These calculated values have been blurred a little, so none is exact

According to approximate HSE, silicon on the carbon site adjacent to a titanium-on-silicon substitution (SiC–TiSi) in 4H-SiC in P6<sub>3</sub>mc has a binding energy for (Si<sub>C</sub>-Ti<sub>Si</sub>)<sup>+3</sup> from Si<sub>C</sub><sup>+1</sup> + Ti<sub>Si</sub><sup>0</sup> + 2 h⁺ (energy cost of separating the pair) of 1.34 eV.

At the approximate HSE level, a carbon-on-oxygen substitution adjacent to a tin-on-hafnium substitution (CO–SnHf) in monoclinic HfO<sub>2</sub> in P2<sub>1</sub>/c (remark: some electrons of C_O–Sn_Hf(-4) may be the host's own) shows a binding energy for Fermi level at the conduction band minimum (energy cost of separating the pair) of -0.84 eV.